{"formula": "Au6FeSc", "sg": "Cm, No. 8", "xc": "ML-r²SCAN", "mean imaginary part of the interband dielectric function from 800 to 2500 nm": 43.8}
{"formula": "O48SeW11Zn12", "sg": "C2, No. 5", "xc": "ML-r²SCAN", "estimated smallest direct gap [eV]": 2.97}